# Neural-network predictions for possibly hypothetical materials

Crystal  Symmetry  Theory  Modulus of elasticity in shear [GPa]
Ca3La3ScIr2  Immm  ML-DFT (r2SCAN)  17